Calculated results with some random noise added

| compound | symmetry | case | functional | remark | result |
|---|---|---|---|---|---|
| α-Al2O3 | R-3c | C on O's site next to Y on Al's site | approximate hybrid DFT (HSE06) | - | (0/-1) acceptor level below the conduction band 4.28 eV |
| α-quartz silicon(IV) oxide | P3_221 | substitutional C impurity at the Si site complexed with a substitutional Mg impurity at the Si site | approximate hybrid DFT (HSE06) | C_Si–Mg_Si can rearrange into a lower defect | pair binding energy (C_Si^× + Mg_Si′′ -> (C_Si-Mg_Si)′′, positive if bound) 1.06 eV |
| 2H-molybdenum(IV) sulfide | - | substitutional N impurity at the S site complexed with a S monovacancy | approximate hybrid DFT (HSE06) | - | pair binding energy (N_S^× + V_S^× -> (N_S-V_S)^×, positive if bound) 1.02 eV |
| zinc-blende ZnSe | F-43m | interstitial H next to interstitial H | approximate hybrid DFT (HSE06) | - | pair binding energy (H_i^• + H_i^• -> (H_i-H_i)^••, positive if bound) -0.11 eV |